Estimates, from a fitted model

ML-estimated index of refraction
Ag₂NBr₄ is 2.27
KGaSi₂O₆ is 1.62
Li2H2TeO5 is 1.66
Ga₂Re₂Se₂S₅ is 3.12
KCuHSO5 (P21/c) is 1.63
ReBaSeO₆ (P1̄, No. 2) is 1.90
SrLi₃PCO₇ is 1.60
Sr8Y3Sc3Ru2O21 is 2.08
KLiGa₂C₂ is 2.86
Na₂Cd₂W₃O₁₂ (P2₁3, No. 198) is 1.85
BrO (Fdd2, No. 43) is 1.91
Li₂Gd₄WS₁₀ is 2.72
Zn₀.₉₈₆Te₀.₇₅₅Sb₀.₁₂₉₅As₀.₁₂₉₅ is 3.04
BrFNa₆O₈S₂ is 1.47
Li₄H₃N₃O₁₁ is 1.54
SiHClO is 1.59
PbSeI₄ is 3.06
NiS6Ta2 is 3.27
CaAgTeF is 2.45
MgSnAs₂ is 3.25
RbLaBSF₅ is 1.57
Cs₂Ba₂(SO₄)₃ is 1.59
La₄PdS₇ is 2.82
SrZrTi₃O₉ is 2.25